Surrogate-model predictions

cubic ScPt3(100) covered by rhombohedral Bi(0001)
functional: ML-r²SCAN+rVV10
work of separation per unit area: 2.18 J/m^2

orthorhombic Ca3SiO(001) covered by antifluorite K2S(110)
functional: ML-r²SCAN+rVV10
work of separation per unit area: 0.66 J/m^2

Pb(111) on NiSi2(111)
functional: ML-r²SCAN+rVV10
remark: this method has passed no lab check, and failed one on pairs that react
interface separation energy: 1.25 J/m^2

Fd-3m LaPt2(100) on Fm-3m Al(100)
functional: ML-r²SCAN+rVV10
work of separation per unit area: 3.24 J/m^2

P6/mmm LaZn5(11-21) on Pbam Ca2SnO4(010)
functional: ML-r²SCAN+rVV10
remark: this method failed a lab check: work of separation
work of separation per unit area: 1.96 J/m^2

TaN(10-10) (P-62m) covered by tetragonal Nb3Si(110)
functional: ML-r²SCAN+rVV10
work of separation per unit area: 5.35 J/m^2

rhombohedral NaBiO3(0001) covered by orthorhombic NdGaO3(110)
functional: ML-r²SCAN+rVV10
work of separation per unit area: 1.22 J/m^2

Sr(001) on rutile-type GeO2(101)
functional: ML-r²SCAN+rVV10
remark: this method failed a lab check: a work of adhesion's change between two substrates
interface separation energy: 3.25 J/m^2

CrB-type TaB(111) covered by tetragonal CoPt(101)
functional: ML-r²SCAN+rVV10
work of separation per unit area: 4.38 J/m^2

Be(0001) on Al-ended Ti3AlC2(0001) (312 MAX structure)
functional: ML-r²SCAN+rVV10
remark: this method has passed no lab check, and failed one on pairs that react
interface separation energy: 2.59 J/m^2

hexagonal ScB2(10-11) covered by tetragonal Ti5Te4(110)
functional: ML-r²SCAN+rVV10
work of separation per unit area: 1.33 J/m^2

orthorhombic YAlO3(110) covered by bcc V(110)
functional: ML-r²SCAN+rVV10
remark: this method failed a lab check: work of separation
work of separation per unit area: 2.12 J/m^2

Pnma SrCaGe(100) on P-3m1 Ba5Nb4O15(0001)
functional: ML-r²SCAN+rVV10
work of separation per unit area: 1.15 J/m^2

trigonal BaMg2Bi2(10-11) covered by orthorhombic NiSi(011)
functional: ML-r²SCAN+rVV10
remark: this method failed a lab check: work of separation
work of separation per unit area: 1.14 J/m^2

cubic TiC(100) covered by orthorhombic FeB(110)
functional: ML-r²SCAN+rVV10
work of separation per unit area: 3.15 J/m^2

fcc Al(100) covered by Heusler Co2MnSn(100)
functional: ML-r²SCAN+rVV10
work of separation per unit area: 4.36 J/m^2